Approximate values: calculated results with some random noise added.

Result for the B-H pair (B_Be–Hᵢ) in wurtzite BeO (P6₃mc, No. 186), approximate HSE06 level, metastable (+1/0) thermodynamic transition level below the conduction band edge: about 5.66 eV.
Our approximate r2SCAN estimate of the vacancy–solute binding energy (positive values indicate attraction) for the Co–vacancy pair moving on the Ni sublattice in Ni is about -0.06 eV.
In the approximate PBE0 description of the Ge-vacancy pair (Ge_Al–V_Al) in α-Al₂O₃ (remark: Ge_Al–v_Al can rearrange into a lower defect; v_Al can rearrange into a lower defect), the pair binding energy for (Ge_Al-V_Al) (q = +1) from Ge_Al (q = +1) + V_Al (q = 0) (positive means attraction) is about 0.7 eV.
With approximate r2SCAN, the solute energy within Al₀.₂₅Ga₀.₇₅As referenced to that within GaAs for Mn in place of Al or Ga at the interface of Al0.25Ga0.75As on GaAs(001) (1.56×10¹⁴ per cm²) is about 0.0 eV.
In the approximate r2SCAN description of interstitial Pd diffusion in zircon-type HfSiO₄ (q = 0), the 3D migration energy Em (upper bound) is about 2.46 eV.
Approximate r2SCAN highest transition state energy for dopant hopping for Cl migration by the vacancy mechanism in ZnTe (F-43m, zinc-blende, on Te's site, paired with a vacancy of Te, charge +3) (remark: The guest and the vacancy have formal charges of one sign, so they may repel, and be kept together only by the definition; The lowest form's or the saddle's largest moves, in the smaller cell and then in HSE06, add up to over 0.8 Å, so HSE06's value is less sure): about 0.35 eV.
